Rough figures, taken from calculations and perturbed at random

Mg on Ga's site next to Sn on Ga's site in alpha-GaN was studied in approximate HSE06, where its neutral binding energy equals 3.52 eV.
The La_Hf-Mg_Hf pair in polar orthorhombic HfO2 was studied in approximate HSE06 (remark: the host may rearrange around La_Hf–Mg_Hf(+1); the host may rearrange around Mg_Hf(+1)), where its reaction energy gain for La_Hf(0) + Mg_Hf(+1) → La_Hf–Mg_Hf(+1) equals 0.74 eV.
The oxygen vacancy beside substitutional nitrogen on the oxygen sublattice in monoclinic ZrO2 [P21/c] was studied in approximate HSE06, where its binding energy with the Fermi level at the conduction band's bottom equals 0.13 eV.
The Re_W substitutional defect adjacent to N on the S sublattice in tungstenite (WS2) [P63/mmc] was studied in approximate HSE06 (remark: the donor level of Re_W is probably too deep), where its neutral complex dissociation energy equals 1.87 eV.
Within approximate HSE06, the 1NN complex of substitutional Se on the As site with one Te atom in place of a host As atom in zinc-blende GaAs (remark: the host may rearrange around Se_As–Te_As(0); at or just beyond a band edge in HSE06) is found to have a +2/0 level, VBM-referenced of 0.95 eV.
Within approximate HSE06, the first-neighbour pair formed by an interstitial H atom and a single Sb atom replacing Si in c-Si is found to have a binding energy (positive if they attract) (Fermi level at the valence band's top) of -0.58 eV.
An empty Si lattice site next to C at a site normally held by Si in zinc-blende SiGe [F-43m] (an ordered alloy) was studied in approximate HSE06 (remark: C_Si–v_Si(-2) can rearrange into a lower defect; C_Si–v_Si can rearrange into a lower defect), where its energy of the -1/-2 transition above the valence band top equals 0.41 eV.
Within approximate r2SCAN, H(i) in the -1 charge state in CdTe [F-43m] (zinc-blende) is found to have a migration energy (in all three dimensions) of 0.36 eV.
Within approximate HSE06, Sc on the Mg site beside N on the O site in rock-salt MgO is found to have a binding energy (positive if they attract) (between neutral defects) of 5.68 eV.
The Ga_Si-S_O complex in α-quartz SiO2 was studied in approximate HSE06, where its E_C − ε(0/-1) equals 5.14 eV.
Migration of interstitial Zr in BN [P63/mmc] (hexagonal, charge +2, unpaired electrons: 2) was studied in approximate r2SCAN, where its migration energy (within the (0 0 1) plane) equals 0.98 eV.
A single Si atom replacing C in the first coordination shell of B substituting for C in cubic diamond (C) was studied in approximate HSE06, where its transition level above valence band (+1/0) equals -0.02 eV.